Surrogate-model predictions

[surrogate r²SCAN+rVV10] Imma SiB3(100) on F-43m InAs(110): work of separation per unit area = 2.19 J m-2
[surrogate r²SCAN+rVV10] P6₃/mmc Ti₂InN(0001)/R3̄m Y₂C(101̄4) stack: work of separation per unit area = 2.74 J m-2
[surrogate r²SCAN+rVV10] Fm-3m LaS(100) on F-43m ZnTe(100) (remark: this method failed a lab check: work of separation): work of separation per unit area = 1.32 J m-2
[surrogate r²SCAN+rVV10] Fm3̄m LiCl(100)/R3̄m NaErS₂(101̄4) stack: work of separation per unit area = 0.41 J m-2
[surrogate r²SCAN+rVV10] Pm3̄m HoTl(100)/Pm3̄m NbO(100) stack: work of separation per unit area = 3.15 J m-2
[surrogate r²SCAN+rVV10] P4/mbm Ta₃B₂(110)/C2/m NbAs₂(101̄) stack: work of separation per unit area = 4.11 J m-2
[surrogate r²SCAN+rVV10] Pm-3m KHgF3(100) on F-43m GaN(110): work of separation per unit area = 2.7 J m-2
[surrogate r²SCAN+rVV10] R3̄m Ge₄As₂Te₇(0001)/Fm3̄m CsF(100) stack: work of separation per unit area = 0.2 J m-2
[surrogate r²SCAN+rVV10] Fm3̄m Cu(111)/P2₁2₁2₁ BaGeO₃(001) stack (remark: this method failed a lab check: work of separation): work of separation per unit area = 0.7 J m-2
[surrogate r²SCAN+rVV10] I4̄ Ni₃P(110)/Ccce AuSn₄(010) stack: work of separation per unit area = 1.65 J m-2
[surrogate r²SCAN+rVV10] P2₁3 RhSi(110)/P2₁2₁2₁ KAs(001) stack (remark: this method failed a lab check: work of separation): work of separation per unit area = 0.82 J m-2
[surrogate r²SCAN+rVV10] Pbam Ti₉Se₂(100)/Fm3̄m Rh₂P(111) stack: work of separation per unit area = 4.05 J m-2